formula, space group, system, theory, remark, result
4H-SiC(000-1) covered by Ni3Sn4, -, -, ML-r2SCAN with HSE06 band edges, this method failed a lab check, n-type barrier height 1.61 eV
tetragonal Cd2O3, "I4mm, tetragonal", -, ML-G0W0 with spin-orbit coupling, -, predicted bandgap energy 1.71 eV
rhombohedral Na2Ca2N, "R-3m, rhombohedral", -, ML-r²SCAN, -, predicted bandgap energy 0.00 eV
orthorhombic V4SiTe4(010) surface, "Pbam, orthorhombic", -, ML-r2SCAN+rVV10, -, surface energy σ 0.14 J/m^2
orthorhombic Nb3RuB7, "Cmcm, orthorhombic", "neutral Ru vacancy (V_Ru), Ru-rich regime", ML-r²SCAN, -, defect formation enthalpy ΔH_f 1.66 eV
orthorhombic LaInTe2, "Amm2, orthorhombic", "substitutional F on the Te site (F_Te), at the allowed chemical potentials that minimize its formation energy", ML-r2SCAN+rVV10 with HSE06 band edges, further charges may be stable, defect formation energy at mid-gap 1.43 eV
ML MoSe2 supported on Mg(0001), -, -, ML-r2SCAN+rVV10 with HSE06 band edges, this method failed a lab check, n-type barrier height 0.54 eV
amorphous Gd57Si43 oxide, -, -, ML-r2SCAN with HSE06's shift, a learned potential made the glass; this method failed a lab check, predicted optical band gap E_g from the Tauc plot 5.97 eV